formula	symmetry	case	method	remark	result
monoclinic intermetallic Sr5Pt2Zn5	C2/m	(10-2) slab	ML-r2SCAN meta-GGA	-	surface energy σ 0.60 J m-2
tetragonal Mo3Au2C (molybdenum gold carbide)	P-4c2	-	ML-r2SCAN meta-GGA	-	room-temperature resistivity 47 μΩ-cm
trigonal intermetallic Ba3Au4Zn2Al2	P-3m1	(11-20) slab	ML-r2SCAN meta-GGA	-	WF 3.10 eV
triclinic KSnF3 (potassium tin fluoride)	P-1	-	ML-r2SCAN meta-GGA	-	formation energy per atom -2.70 eV per atom
orthorhombic intermetallic MnPd2	Pnma	(201) slab	ML-r2SCAN meta-GGA	-	WF 4.53 eV
Ge/In0.375Al0.0625Ga0.5625P heterojunction grown on Ge(001)	-	-	ML-HSE06 with spin–orbit coupling	this method failed a lab check	barrier height for electrons going from Ge to In0.375Al0.0625Ga0.5625P 0.24 eV
trigonal intermetallic La2In7	P-3m1	(20-21) slab	ML-r2SCAN meta-GGA	-	WF 3.74 eV
KBa4Ca6Fe3O18	P4/nmm	-	ML-r2SCAN+U	without LO-TO splitting	highest phonon wavenumber at q = 0 (without LO–TO splitting) 731 cm⁻¹
cubic K2RbMn3H9 (potassium rubidium manganese hydride)	Pm-3m	-	ML-GW (G₀W₀@r2SCAN)	-	predicted E_gap 2.13 eV
monoclinic Fe3In2Li5S2O17	C2/m	-	ML-HSE06 hybrid DFT	-	ion-clamped dielectric constant 4.11
melt-quenched amorphous As0.67Bi0.33	-	-	ML-r2SCAN with HSE06's shift	a learned potential made the glass; this method failed a lab check	predicted Eg (Tauc) 0.70 eV
W2B–4H-SiC(0001) interface	-	-	ML-r2SCAN with HSE06 band edges	this method failed a lab check	Schottky barrier Φn 1.23 eV